Estimates, from a fitted model

For each compound: ML-estimated static dielectric constant; ML-estimated energy gap [eV]; ML-estimated Debye temperature Θ_D [kelvin]
Ca<sub>2</sub>SrSi<sub>2</sub>O<sub>7</sub> | 10.0 6.78 516
RuIrS<sub>4</sub> [I4<sub>1</sub>md] | 16.4 1.13 417
LaMg3Ta5ZnO18 | 25.3 4.18 437
ZnSiPdO<sub>5</sub> | 8.8 2.32 441
EuNdO<sub>3</sub> | 21.3 3.56 374
MnNb<sub>2</sub>HO<sub>8</sub> | 24.2 2.28 477
N<sub>3</sub>PbTa | 73 1.33 307
SrSn(GeO3)3 | 8.7 4.64 416
K5PdF7 | 5.3 3.29 304
VAsO<sub>4</sub> | 9.3 1.83 436
Ba<sub>2</sub>Dy<sub>0.7</sub>Y<sub>0.3</sub>NbCe<sub>0.018</sub>O<sub>6.04</sub> [I4/m] | 41.0 3.82 423
H2Na3O10Si3Tb | 7.3 5.94 452
AgTa<sub>0.9</sub>Sb<sub>0.1</sub>O<sub>3</sub> | 257 3.04 367
CeCaO<sub>3</sub> | 21.5 3.85 452
Ce<sub>2</sub>Gd<sub>2</sub>As<sub>2</sub>O<sub>11</sub> | 13.7 3.27 388
Li<sub>3</sub>N<sub>5</sub>H<sub>2</sub>O<sub>10</sub> | 5.3 3.48 313
Mg<sub>0.5</sub>Ni<sub>0.5</sub>O | 9.9 4.09 735
Sr<sub>3</sub>TeMoPbO<sub>9</sub> | 16.3 3.04 286
NaMg<sub>0.9</sub>Zn<sub>0.1</sub>PO<sub>4</sub> | 7.3 7.34 613
KTeO<sub>2</sub>(NO<sub>4</sub>) | 7.2 3.54 284
DyTa<sub>0.95</sub>TiBi<sub>0.05</sub>O<sub>6</sub> | 31.8 3.47 451
Sr2InGaO5 | 12.9 3.73 384
Ag<sub>8</sub>CsGaS<sub>3</sub>Se<sub>3</sub> | 14.0 1.03 163
La0.1Pb0.9O2 | 20.0 1.87 285